Estimates for ideal, clean interfaces

## film of hexagonal Ru(0001) on cubic ScN(100)
ML-predicted r2SCAN+rVV10 results
remark: this method failed a lab check: work of separation
W_sep: 2.17 J m⁻²

## Pnnm NiSb2(010) on Pnma Sb2S3(101)
ML-predicted r2SCAN+rVV10 results
remark: this method failed a lab check: work of separation
W_sep: 0.51 J m⁻²

## P4/nmm LaCuOSe(101) on Pmn21 Cu2HgSiS4(110)
ML-predicted r2SCAN+rVV10 results
W_sep: 0.75 J m⁻²

## film of bct In(101) on hexagonal CuAlO2(10-10)
ML-predicted r2SCAN+rVV10 results
remark: this method failed a lab check: work of separation
W_sep: 0.55 J m⁻²

## film of monoclinic As2Te3(001) on orthorhombic Sr2SnS4(010)
ML-predicted r2SCAN+rVV10 results
W_sep: 0.38 J m⁻²

## film of hexagonal NbN(10-12) on cubic CsBr(110)
ML-predicted r2SCAN+rVV10 results
remark: this method failed a lab check: work of separation
W_sep: 1.01 J m⁻²

## film of orthorhombic Ru4Si3(001) on tetragonal Ni2B(101)
ML-predicted r2SCAN+rVV10 results
W_sep: 4.07 J m⁻²

## film of D0a Cu3Al(001) on rhombohedral HgIn(01-12)
ML-predicted r2SCAN+rVV10 results
W_sep: 1.84 J m⁻²

## film of tetragonal SmSF(001) on monoclinic AlNbO4(001)
ML-predicted r2SCAN+rVV10 results
W_sep: 0.42 J m⁻²

## film of orthorhombic SrZrO3(001) on trigonal GeO2(10-11)
ML-predicted r2SCAN+rVV10 results
W_sep: 1.93 J m⁻²

## film of cubic GeTe(111) on zircon GdVO4(100)
ML-predicted r2SCAN+rVV10 results
W_sep: 0.43 J m⁻²

## film of tetragonal CuAu(001) on rhombohedral Bi3Se4(0001)
ML-predicted r2SCAN+rVV10 results
W_sep: 1.6 J m⁻²

## film of tetragonal Ta2B(101) on hexagonal Ta2AlC(0001)
ML-predicted r2SCAN+rVV10 results
W_sep: 4.96 J m⁻²

## film of tetragonal Ba2Nb5O9(001) on rock-salt NbN(100)
ML-predicted r2SCAN+rVV10 results
W_sep: 1.35 J m⁻²

## film of rhombohedral YOF(0001) on orthorhombic InI(010)
ML-predicted r2SCAN+rVV10 results
W_sep: 0.27 J m⁻²

## film of trigonal MgCl2(0001) on SnSe(100) [Pnma]
ML-predicted r2SCAN+rVV10 results
W_sep: 0.23 J m⁻²

## W(110) on YB6(111) (calcium hexaboride structure)
ML-predicted r2SCAN+rVV10 results
remark: this method has passed no lab check, and failed one on pairs that react
W_sep: 3.77 J m⁻²

## Im-3m K(100) on Pnma Pd3B(001)
ML-predicted r2SCAN+rVV10 results
W_sep: 1.43 J m⁻²

## film of bcc Cs(100) on hexagonal AuSn(10-11)
ML-predicted r2SCAN+rVV10 results
W_sep: 1.1 J m⁻²

## film of cubic V3Si(110) on cubic BP(110)
ML-predicted r2SCAN+rVV10 results
remark: this method failed a lab check: work of separation
W_sep: 4.16 J m⁻²

## film of face-centered cubic Al(100) on tetragonal Pt3Ge(101)
ML-predicted r2SCAN+rVV10 results
W_sep: 3.68 J m⁻²

## Pm-3m TiIr3(100) on F-43m CdTe(110)
ML-predicted r2SCAN+rVV10 results
remark: this method failed a lab check: work of separation
W_sep: 2.32 J m⁻²

## film of GdFeO3-type SrRuO3(010) on cubic Co2MnGa(110)
ML-predicted r2SCAN+rVV10 results
W_sep: 3.5 J m⁻²

## film of cubic YP(100) on tetragonal TeO2(100)
ML-predicted r2SCAN+rVV10 results
remark: this method failed a lab check: work of separation
W_sep: 0.9 J m⁻²